Estimates for ideal, clean interfaces

We ran ML-r2SCAN+rVV10 on Nb₂AlC(0001) on top of CaMg₂Bi₂(0001) (remark: this method failed a lab check: work of separation) and found that its work of separation is 2.24 J/m².
When AlSb(110) on top of GeSe(100) is calculated with ML-r2SCAN+rVV10, the work of separation is 0.42 J/m².
We ran ML-r2SCAN+rVV10 on Sr(0001) on top of TiRu(100) and found that its work of separation is 2.22 J/m².
When Pd(111) on top of TaO₂(110) is calculated with ML-r2SCAN+rVV10, the work of separation is 2.13 J/m².
When α-W(110) on top of Pm(0001) is calculated with ML-r2SCAN+rVV10, the work of separation is 3.34 J/m².
When PdSb₂(110) on top of Tm₂O₂S(0001) is calculated with ML-r2SCAN+rVV10 (remark: this method failed a lab check: work of separation), the work of separation is 0.83 J/m².
We ran ML-r2SCAN+rVV10 on PdAs₂(100) on top of TaB₂(10-12) and found that its work of separation is 2.82 J/m².
When tetragonal HfO₂(100) on top of ZnO(11-20) is calculated with ML-r2SCAN+rVV10, the work of separation is 1.75 J/m².
We ran ML-r2SCAN+rVV10 on P21212 Pd7Se4(010) on P6/mmm ScB2(11-20) and found that its work of separation is 4 J/m².
When trigonal SiO₂(01-11) on top of Cu₂MgSiS₄(010) is calculated with ML-r2SCAN+rVV10, the work of separation is 0.68 J/m².
We ran ML-r2SCAN+rVV10 on Ag₃AsS₄(010) on top of RbNdSe₂(0001) and found that its work of separation is 0.34 J/m².
We ran ML-r2SCAN+rVV10 on Tl(0001) on YSi(111) (CrB structure) (remark: this method has passed no lab check, and failed one on pairs that react) and found that its work of separation is 1.12 J/m².